# A fitted model's guesses (not simulated directly)

Within ML-r2SCAN, the vanadium–boron anti-site defect pair in orthorhombic ScTi2VB8 [Fmmm, No. 69] (charge: 0) is found to have an energy to exchange two nearby atoms of 5.2 eV. In (101) (I4/mmm) deposited on NaF (100) (Fm-3m) was studied in ML-r2SCAN+rVV10 (remark: this method failed a lab check), where its work of separation equals 0.3 J/m².